Surrogate-model predictions

According to ML-estimated r²SCAN+rVV10, cubic Cs2TeCl6(110) on top of rhombohedral LaSb5O12(10-14) has an interfacial work of separation of 0.34 J/m².